However they are worded, all statements below give machine-learned estimates of the named method's results, not calculations or measurements. Some random noise has been added.

The ML-predicted hybrid DFT (HSE06) number for the binding energy (positive if they attract) (between neutral defects) of a defect pair of an As atom occupying a Se lattice site and a Ti atom occupying a W lattice site in 2H-tungsten diselenide is -0.1 eV.
Applied to the (O_i + S_P) complex in indium phosphide (InP), ML-predicted hybrid DFT (HSE06) gives the pairing energy (neutral defects, energy cost of separating the pair) as 0.8 eV.
The ML-predicted hybrid DFT (HSE06) data give the binding energy E_b for neutral pair from neutral constituents (energy released on pairing) for Ag on Sn's site next to interstitial Mo in rutile SnO2 (P42/mnm) as about 5.4 eV.
This section concerns a titanium–scandium defect pair (Ti_{i}–Sc_{i}) in 2H-WS2 (P6_3/mmc, No. 194), whose E_bind for neutral defects (positive = bound) in ML-predicted hybrid DFT (HSE06) is about 0.53 eV.
